* Ti4NbS8 (space group I-43m): ML-r²SCAN shear modulus G 48.4 GPa
* FeAsS3 (space group C2/m): ML-r²SCAN+rVV10 hole effective mass mh* 2.90 m₀
* amorphous Ti51Zr49 at 2.267 g/cm³: ML-r²SCAN+rVV10 (remark: a learned potential made the glass) modulus of elasticity in tension 77 GPa
* Cs2CeCl6 (cesium hexachlorocerate(IV)) (space group Fm-3m): ML-r²SCAN+rVV10 (remark: without LO-TO splitting) ω_max(Γ) 290 cm-1
* Ti3B4N (space group R-3m): ML-r²SCAN predicted band gap 0.00 eV
* a-Ge43Te51Se6: ML-r²SCAN with HSE06's shift (remark: a learned potential made the glass; this method failed a lab check) predicted optical band gap Eg from the Tauc plot 0.40 eV
* La3ZrN4 (space group Cmmm): ML-r²SCAN room-temperature resistivity 40.8 μΩ·cm
* YTaO4 (yttrium tantalate) (space group P2/c), neutral oxygen-site vacancy, in the oxygen-rich limit: ML-r²SCAN formation energy E_f 6.32 eV
* TiIr2RhW4 (space group P2/c), (010)-oriented surface: ML-r²SCAN workfunction 4.81 eV
* Ca (calcium) (space group I4/mmm), dilute-limit Ir incorporation: ML-r²SCAN solution enthalpy referenced to the pure solute element -0.29 eV
* body-centered cubic tantalum, dilute-limit Ga incorporation: ML-r²SCAN solution enthalpy referenced to the pure solute element -0.40 eV
* W66Ti21Al13 metallic glass: ML-r²SCAN (remark: a learned potential made the glass) density 13.87 g cm⁻³
* Al2Hf2O7/monolayer MoS2: ML-r²SCAN with hybrid band edges (remark: a learned potential made the glass; this method failed a lab check) conduction band offset (CBO, Al2Hf2O7 relative to MoS2) 2.39 eV
* Zr4CON2 (space group P2/m): ML-r²SCAN K0 238 GPa
* Ba2PuHfN4 (space group P4mm), interstitial Cu: ML-r²SCAN with HSE06 band edges (remark: further charges may be stable) (+/0) level relative to the valence band maximum 1.47 eV
* Tl2Mg(SO3)2·2H2O (space group P-1), (001)-oriented surface: ML-r²SCAN+rVV10 E_vac − E_VBM 6.16 eV